Estimates, from a fitted model

Columns: ML-estimated room-temperature resistivity [μΩ cm]; ML-estimated thermal conductivity [W/(cm K)]
Ge12 Li1 | 37.8 0.179
Pt3 Sm1 Sn1 | 118 0.074
P1 Pd1 Ta1 | 158 0.057
C1 Cr2 Ga2 | 82 0.078
Pd1 Si1 Ta1 | 136 0.097
MoZr0.01N0.997 | 46.3 0.258
Pt6 Sn5 (C2/c, No. 15) | 37.4 0.211
CeGaAl3 | 45.8 0.191